Sr3Ir8B6 (Fmmm); ML-DFT (r2SCAN); formation energy -0.63 eV/atom